Output of a DFT surrogate for possibly hypothetical materials

- Y2SnSe2S2 (space group I-42m), temperature: 300: ML-r²SCAN+rVV10 isotope-pure κph at room temperature, averaged over directions (BTE, r2SCAN) 1.4 W/(m·K)
- Cs3Sb3Se2S4O24 (space group P-1): ML-r2SCAN isotope-pure κph at room temperature, averaged over directions (BTE, r2SCAN) 0.6 W/(m·K)
- Sr6SnO8 (space group Fm-3m): ML-r2SCAN isotope-pure κph at room temperature, averaged over directions (BTE, r2SCAN) 5 W/(m·K)
- MnGa2CuGe3O11 (space group P21/m), at 300 K: ML-r²SCAN+U lattice thermal conductivity without isotope scattering 5 W/(m·K)